## BaMo$_2$P$_4$O$_{14}$ [C2/c]
ML-r2SCAN+U results
constant-volume specific heat (Cv, 298 K): 0.50 J/g·K

## MgHfN2 [I41/amd]
ML-r2SCAN results
constant-volume specific heat (Cv, 298 K): 0.33 J/g·K

## GaRbCl4 [Pnna]
ML-r2SCAN+rVV10 results
constant-volume specific heat (Cv, 298 K): 0.47 J/g·K

## RhAgF$_7$ [Pnma]
ML-r2SCAN results
constant-volume specific heat (Cv, 298 K): 0.55 J/g·K